Neural-network predictions for possibly hypothetical materials (not calculations):

Calculations on CaRuB in P4/nmm, tetragonal with ML-r2SCAN+rVV10 yield a magnitude of the spin polarization at the Fermi level of 18.9 %.